## InxAl1−xP (x = 0.25)/Si interface, strained to Ge (110)
ML-HSE06 + spin-orbit coupling results
remark: this method failed a lab check
electron barrier from the first layer into the second: -0.37 eV

## InAs1−xSbx (x = 0.9375)/InxGa1−xSb (x = 0.5625) interface, strained to InAs (001)
ML-HSE06 + spin-orbit coupling results
remark: this method failed a lab check
electron barrier from the first layer into the second: 0.12 eV